Output of a DFT surrogate for possibly hypothetical materials:

Within ML-r2SCAN with HSE06's shift, amorphous Ta82Bi18 oxide (remark: a learned potential made the glass; this method failed a lab check) is found to have an estimated Tauc gap of 4.42 eV.

Within ML-r2SCAN with HSE06's shift, amorphous Zn28Te33S21Se18 (remark: a learned potential made the glass; this method failed a lab check) is found to have an estimated Tauc gap of 1.02 eV.

Within ML-r2SCAN with HSE06's shift, amorphous Ta63Al37 oxide (remark: a learned potential made the glass; this method failed a lab check) is found to have an estimated Tauc gap of 4.83 eV.

Within ML-r2SCAN with HSE06's shift, amorphous Al51Si42Au7 oxide (remark: a learned potential made the glass; this method failed a lab check) is found to have an estimated Tauc gap of 5.23 eV.

melt-quenched amorphous Si₀.₅₇Zr₀.₃₁Hf₀.₁₂O₂ was studied in ML-r2SCAN with HSE06's shift (remark: a learned potential made the glass; this method failed a lab check), where its estimated Tauc gap equals 5.73 eV.

amorphous Ti51La31Zr9Ba9 oxide was studied in ML-r2SCAN with HSE06's shift (remark: a learned potential made the glass; this method failed a lab check), where its estimated Tauc gap equals 4.49 eV.

Within ML-r2SCAN with HSE06's shift, melt-quenched amorphous Sb₅₇Te₂₃Se₂₀ (remark: a learned potential made the glass; this method failed a lab check) is found to have an estimated Tauc gap of 0.46 eV.

melt-quenched amorphous Hf₀.₅₇Sc₀.₄₃O₁.₄₆N₀.₂₂ was studied in ML-r2SCAN with HSE06's shift (remark: a learned potential made the glass; this method failed a lab check), where its estimated Tauc gap equals 4.13 eV.

melt-quenched amorphous Se₃₈As₃₂Te₂₂Sn₈ was studied in ML-r2SCAN with HSE06's shift (remark: a learned potential made the glass; this method failed a lab check), where its estimated Tauc gap equals 0.98 eV.

melt-quenched amorphous HfO₂-doped Ta₂O₅ (13.1 mol% HfO₂) was studied in ML-r2SCAN with HSE06's shift (remark: a learned potential made the glass; this method failed a lab check), where its estimated Tauc gap equals 4.67 eV.

Within ML-r2SCAN with HSE06's shift, melt-quenched amorphous BaO/Y₂O₃-doped ZrO₂ (12.7 mol% BaO and 5.8 mol% Y₂O₃) (remark: a learned potential made the glass; this method failed a lab check) is found to have an estimated Tauc gap of 5.20 eV.

Within ML-r2SCAN with HSE06's shift, melt-quenched amorphous TiO₂-Nb₂O₅-SiO₂ (21.7 mol% SiO₂ and 20.5 mol% Nb₂O₅, balance TiO₂) (remark: a learned potential made the glass; this method failed a lab check) is found to have an estimated Tauc gap of 4.18 eV.

Within ML-r2SCAN with HSE06's shift, melt-quenched amorphous Na₂O-Bi₂O₃-Al₂O₃ (20 mol% Bi₂O₃ and 16 mol% Al₂O₃, balance Na₂O) (remark: a learned potential made the glass; this method failed a lab check) is found to have an estimated Tauc gap of 3.27 eV.

Within ML-r2SCAN with HSE06's shift, melt-quenched amorphous Al₂O₃-TeO₂ (38.7 mol% TeO₂, balance Al₂O₃) (remark: a learned potential made the glass; this method failed a lab check) is found to have an estimated Tauc gap of 4.21 eV.

melt-quenched amorphous SiO₂-Al₂O₃-GeO₂ (21.1 mol% GeO₂ and 11.1 mol% Al₂O₃, balance SiO₂) was studied in ML-r2SCAN with HSE06's shift (remark: a learned potential made the glass; this method failed a lab check), where its estimated Tauc gap equals 5.67 eV.

Within ML-r2SCAN with HSE06's shift, melt-quenched amorphous TeO₂-Al₂O₃-SiO₂ (17.1 mol% SiO₂ and 14.3 mol% Al₂O₃, balance TeO₂) (remark: a learned potential made the glass; this method failed a lab check) is found to have an estimated Tauc gap of 3.83 eV.